NdV2Ga4 (101) [#139]
functional: ML-DFT-r2SCAN
specific surface energy: 1.35 J m-2

junction between Ca0.5Sr0.5SnO3 and KTaO3, strained to KTa0.75Nb0.25O3 (001)
functional: an ML model of a dielectric-dependent hybrid with spin–orbit coupling
remark: this method failed a lab check
ΔE_v (Sr0.5Ca0.5SnO3 relative to KTaO3): -0.51 eV

Pnma Ni2Ge(100) on P63mc AlN(10-10), fit 3
functional: ML-r2SCAN+rVV10 with HSE06 band edges
remark: this method failed a lab check
Schottky barrier height for electrons: 3.12 eV

TeMnSb [#216]
functional: ML-PBEsol with spin–orbit coupling
bulk resistivity at room temperature: 57 uOhm cm

Y3N2 [P-3m1]
functional: ML-DFT-r2SCAN
estimated E_g: 0.00 eV

Rb2Sn2BrF7 [#3]
functional: ML-DFT-r2SCAN
static k value: 9.6

HfPt3 on InGaP2(001)
functional: ML-r2SCAN with HSE06 band edges
remark: this method failed a lab check
Schottky barrier height for electrons: 0.83 eV

amorphous Si55H36C9 (density 1.749 g/cm³)
functional: ML-r2SCAN+rVV10
remark: a learned potential made the glass
energy of formation: 0.16 eV atom⁻¹

Cd3GeO5 [#63]
functional: ML-DFT-r2SCAN
ε_elec from r2SCAN: 4.50

film of NbRh on Si (110), with Sc segregation
functional: ML-r2SCAN with HSE06 band edges
remark: this method failed a lab check
Schottky barrier height for electrons: 0.47 eV

C9H6N3O7Tb [#2]
functional: ML-r2SCAN+rVV10
effective mass (holes): 10.3 m₀

amorphous Si46Ba34La11Al9 oxynitride with 17% N
functional: ML-r2SCAN+rVV10
remark: a learned potential made the glass
density: 4.33 g/cm3

MgAl2SiN4 (120) [#31]
functional: ML-r2SCAN+rVV10
specific surface energy: 2.46 J m-2

amorphous Si50La50 oxide
functional: ML-r2SCAN with HSE06's shift
remark: a learned potential made the glass; this method failed a lab check
estimated Tauc bandgap E_g: 6.23 eV

Ti3WN4 [#221]
functional: ML-DFT-r2SCAN
estimated E_g: 0.00 eV

Na2MgB4N4H20 [#88]
functional: ML-DFT-r2SCAN
modulus of rigidity (G): 6.9 GPa

Rb2PbHgO4 [#2]
functional: ML-DFT-r2SCAN
effective mass (holes): 4.3 m₀

NdCrOTe [#129]
functional: ML-DFT-r2SCAN
remark: 4f levels left out
estimated E_g: 0.53 eV

RbNdMo2O8 [Pbcn], Zr on Nd's site
functional: ML-DFT-HSE06
remark: further charges may be stable; 4f levels left out
(+1/0) CTL above the VBM: 4.28 eV

Ba2Ru4Al3Sb [P4mm]
functional: ML-DFT-r2SCAN
estimated E_g: 0.00 eV

amorphous 77.3WO3–22.7B2O3 (mol%)
functional: ML-r2SCAN+rVV10
remark: a learned potential made the glass
Young modulus: 36.3 GPa

Mo(110) on ZnTiO3(10−14) (ilmenite structure)
functional: ML-r2SCAN+rVV10
remark: this method failed a lab check
ideal work of separation (W_sep): 2.09 J m-2

P21 Te2O5(001) on P63/mmc WS2(0001)
functional: ML-r2SCAN+rVV10 with HSE06 band edges
ΔE_v (Te2O5 relative to WS2): -2.87 eV

BaGeSiS4 [#11], Al_Ge
functional: ML-DFT-HSE06
remark: further charges may be stable
acceptor ionization energy (0/−1): 2.48 eV

CaIrGeSi2 [#107]
functional: ML-DFT-r2SCAN
modulus of rigidity (G): 43.7 GPa

CaSiO3 [#15], V_O
functional: ML-DD-RSH-CAM
remark: further charges may be stable
(+1/0) CTL above the VBM: 4.70 eV

TiPd2Ni3 [#65]
functional: ML-DFT-r2SCAN
estimated E_g: 0.00 eV

Mo3Nb in contact with HfO2
functional: ML-DFT-r2SCAN
remark: a learned potential made the glass; this method failed a lab check
WF_eff: 3.81 eV

amorphous Ge43In6S33Te18
functional: ML-r2SCAN with HSE06's shift
remark: a learned potential made the glass; this method failed a lab check
estimated Tauc bandgap E_g: 0.62 eV

Ag2SbS2 [#2]
functional: ML-r2SCAN+rVV10
modulus of rigidity (G): 12.0 GPa

Sc2Si2GeAs2O13 [#68]
functional: ML-r2SCAN+rVV10
formation energy from the elements: -2.53 eV atom⁻¹

MnScKBr6 [P312]
functional: ML-r2SCAN+U+rVV10
conduction-band effective mass: 12.2 m₀